Machine-learning estimates, not calculations

Pm-3m ScRh3(100) on P-4m2 InGaP2(112) [zincblende (110)] by ML-estimated r²SCAN+rVV10 (remark: this method failed a lab check: work of separation) → work of separation W_sep 3.7 J/m²